# Approximate values from a learned model for known or invented materials (not calculations)

Co5Si3 (space group I4/mcm), cobalt–silicon anti-site defect pair, charge: 0
functional: ML-r²SCAN
swap energy ΔE_swap for two nearby atoms: 1.31 eV

Ni4CaO8 (space group R-3m), calcium–nickel anti-site defect pair, charge: 0
functional: ML-r²SCAN+U
swap energy ΔE_swap for two nearby atoms: 2.66 eV

ZrRaS3 (space group Pnma), radium–zirconium anti-site defect pair, charge: 0
functional: ML-r²SCAN+rVV10
swap energy ΔE_swap for two nearby atoms: 3.93 eV

Ag2Ti3Mg3F21 (space group C2/c), titanium–magnesium anti-site defect pair, charge: 0
functional: ML-r²SCAN
swap energy ΔE_swap for two nearby atoms: 0.74 eV

Ta3ScN6 (space group P21/m), tantalum–scandium anti-site defect pair, charge: 0
functional: ML-r²SCAN
swap energy ΔE_swap for two nearby atoms: 0.34 eV

Zn2MgCe (space group Fm-3m), zinc–cerium anti-site defect pair, charge: 0
functional: ML-r²SCAN
swap energy ΔE_swap for two nearby atoms: 2.32 eV

Hf4C3 (space group R-3m), C and Hf on each other's sites, charge: 0
functional: ML-r²SCAN
swap energy ΔE_swap for two nearby atoms: 12.49 eV

Rh5Pt2Co5Ta4 (space group P3m1), cobalt–rhodium anti-site defect pair, charge: 0
functional: ML-r²SCAN
swap energy ΔE_swap for two nearby atoms: -0.24 eV

CoFeSb (space group F-43m), Co and Sb on each other's sites, charge: 0
functional: ML-r²SCAN
swap energy ΔE_swap for two nearby atoms: 2.61 eV

Ni3WO6 (space group Pa-3), Ni and W on each other's sites, charge: 0
functional: ML-r²SCAN
swap energy ΔE_swap for two nearby atoms: 3.67 eV

AlBa4SbO8 (space group Cmmm), aluminum–barium anti-site defect pair, charge: 0
functional: ML-r²SCAN
swap energy ΔE_swap for two nearby atoms: 4.73 eV

Zn2Y10SeS6 (space group P2/m), yttrium–sulfur anti-site defect pair, charge: 0
functional: ML-r²SCAN+rVV10
swap energy ΔE_swap for two nearby atoms: 5.52 eV